aluminum hafnium silicon oxynitride glass (Al0.81Hf0.1Si0.09O1.082N0.342) by ML-r²SCAN+rVV10 (remark: a learned potential made the glass) -> Young's modulus 171 GPa
N0.69Ti0.31 glass (density 1.887 g/cm³) by ML-r²SCAN+rVV10 (remark: a learned potential made the glass) -> Young's modulus 124 GPa
Si0.5Mg0.3P0.2O1.8 glass by ML-r²SCAN+rVV10 (remark: a learned potential made the glass) -> Young's modulus 71 GPa
amorphous Zn88Hf12 oxide by ML-r²SCAN+rVV10 (remark: a learned potential made the glass) -> Young's modulus 95 GPa
Ti0.53N0.33H0.07Co0.07 glass (density 2.928 g/cm³) by ML-r²SCAN+rVV10 (remark: a learned potential made the glass) -> Young's modulus 284 GPa
amorphous Na80Se20 oxide by ML-r²SCAN+rVV10 (remark: a learned potential made the glass) -> Young's modulus 39 GPa
B0.74Zr0.18Ni0.08 glass by ML-r2SCAN meta-GGA (remark: a learned potential made the glass; the modulus is about 15% above a fully relaxed glass's) -> Young's modulus 235 GPa
amorphous Si59Al41 oxynitride with 22% N by ML-r²SCAN+rVV10 (remark: a learned potential made the glass) -> Young's modulus 129 GPa
amorphous C92Sr8 oxynitride with 95% N by ML-r²SCAN+rVV10 (remark: a learned potential made the glass) -> Young's modulus 72 GPa
amorphous C96H4 at 2.563 g/cm³ by ML-r²SCAN+rVV10 (remark: a learned potential made the glass) -> Young's modulus 395 GPa
non-crystalline Fe0.66Zr0.13Ni0.11Y0.1 by ML-r2SCAN meta-GGA (remark: a learned potential made the glass; the modulus is about 15% above a fully relaxed glass's) -> Young's modulus 101 GPa
amorphous Si36B27Mg20Al17 oxynitride with 20% N by ML-r²SCAN+rVV10 (remark: a learned potential made the glass) -> Young's modulus 97 GPa